## Nb₂RuIr (P4/mmm)
ML-r2SCAN results
incompressibility: 262 GPa

## glassy Ge₀.₂₁As₀.₃S₀.₄₉
ML-r²SCAN with HSE06's shift results
remark: a learned potential made the glass; this method failed a lab check
predicted optical band gap (Tauc): 1.70 eV